{"formula": "hexagonal Ge2RhInSn4", "sg": "No. 194", "xc": "ML-DFT (r2SCAN)", "cohesive energy [eV/atom]": 3.58}
{"formula": "monoclinic CrSi2SbS6", "sg": "No. 15", "xc": "ML-DFT (r2SCAN)", "cohesive energy [eV/atom]": 3.99}
{"formula": "cubic Ni3Al3O8", "sg": "No. 212", "xc": "ML-DFT (r2SCAN)", "cohesive energy [eV/atom]": 5.66}
{"formula": "trigonal LaYO2(CN2)", "sg": "No. 156", "xc": "ML-DFT (r2SCAN)", "cohesive energy [eV/atom]": 6.76}
{"formula": "tetragonal LaInOSe2", "sg": "No. 129", "xc": "ML-DFT (r2SCAN)", "cohesive energy [eV/atom]": 4.88}
{"formula": "Sc2PdAg", "sg": "P4/mmm", "xc": "ML-DFT (r2SCAN)", "cohesive energy [eV/atom]": 4.33}
{"formula": "BaMgBeTe3", "sg": "Cmcm", "xc": "ML-DFT (r2SCAN)", "cohesive energy [eV/atom]": 3.51}
{"formula": "monoclinic Sr2Y3Ge4", "sg": "No. 14", "xc": "ML-DFT (r2SCAN)", "cohesive energy [eV/atom]": 4.39}
{"formula": "cubic HfSb4Pt", "sg": "No. 216", "xc": "ML-DFT (r2SCAN)", "cohesive energy [eV/atom]": 3.99}
{"formula": "monoclinic CsNaBeCl4", "sg": "No. 11", "xc": "ML-r²SCAN+rVV10", "cohesive energy [eV/atom]": 3.65}
{"formula": "orthorhombic Mn3Ni2Mg2", "sg": "No. 65", "xc": "ML-DFT (r2SCAN)", "cohesive energy [eV/atom]": 3.31}
{"formula": "Ti2MnCo", "sg": "Fm-3m", "xc": "ML-DFT (r2SCAN)", "cohesive energy [eV/atom]": 4.60}
{"formula": "monoclinic LaCuSnS3", "sg": "No. 11", "xc": "ML-r²SCAN+rVV10", "cohesive energy [eV/atom]": 4.77}
{"formula": "orthorhombic V2Zr2Ti", "sg": "No. 63", "xc": "ML-DFT (r2SCAN)", "cohesive energy [eV/atom]": 5.05}
{"formula": "tetragonal CdLa2O(OH)6", "sg": "No. 86", "xc": "ML-DFT (r2SCAN)", "cohesive energy [eV/atom]": 4.59}
{"formula": "Mg49Ta8Zn7N12", "sg": "Pnma", "xc": "ML-DFT (r2SCAN)", "cohesive energy [eV/atom]": 3.20}
{"formula": "Ba2Rh12Ge7", "sg": "R3m", "xc": "ML-DFT (r2SCAN)", "cohesive energy [eV/atom]": 5.18}
{"formula": "C10H12CuN4O6Cl2", "sg": "P-1", "xc": "ML-r²SCAN+rVV10", "cohesive energy [eV/atom]": 4.65}
{"formula": "hexagonal ThRuAl4", "sg": "No. 194", "xc": "ML-DFT (r2SCAN)", "cohesive energy [eV/atom]": 5.05}
{"formula": "cubic Cs2PaI6", "sg": "No. 225", "xc": "ML-r²SCAN+rVV10", "cohesive energy [eV/atom]": 3.40}
{"formula": "cubic LiBrIn", "sg": "No. 216", "xc": "ML-DFT (r2SCAN)", "cohesive energy [eV/atom]": 2.56}
{"formula": "Cd4AlGaAs2S4", "sg": "Imm2", "xc": "ML-r²SCAN+rVV10", "cohesive energy [eV/atom]": 3.23}
{"formula": "hexagonal Ca7Hg7H24Br4", "sg": "No. 174", "xc": "ML-DFT (r2SCAN)", "cohesive energy [eV/atom]": 2.42}
{"formula": "orthorhombic NiSi4", "sg": "No. 25", "xc": "ML-DFT (r2SCAN)", "cohesive energy [eV/atom]": 4.69}
{"formula": "hexagonal MgThO2", "sg": "No. 194", "xc": "ML-r²SCAN+rVV10", "cohesive energy [eV/atom]": 6.25}
{"formula": "hexagonal Nb3Sc3CoSe2", "sg": "No. 189", "xc": "ML-DFT (r2SCAN)", "cohesive energy [eV/atom]": 5.27}
{"formula": "MgGa8Si7O28", "sg": "P1", "xc": "ML-DFT (r2SCAN)", "cohesive energy [eV/atom]": 5.57}
{"formula": "Co2PtAl", "sg": "F-43m", "xc": "ML-DFT (r2SCAN)", "cohesive energy [eV/atom]": 5.12}
{"formula": "triclinic C22H28Cd2Br2N4O6", "sg": "No. 2", "xc": "ML-r²SCAN+rVV10", "cohesive energy [eV/atom]": 4.66}
{"formula": "monoclinic SrGeBr4", "sg": "No. 10", "xc": "ML-r²SCAN+rVV10", "cohesive energy [eV/atom]": 3.43}
{"formula": "tetragonal RbNaIn2Cl8", "sg": "No. 82", "xc": "ML-r²SCAN+rVV10", "cohesive energy [eV/atom]": 3.15}
{"formula": "hexagonal V6SiC4", "sg": "No. 194", "xc": "ML-DFT (r2SCAN)", "cohesive energy [eV/atom]": 6.32}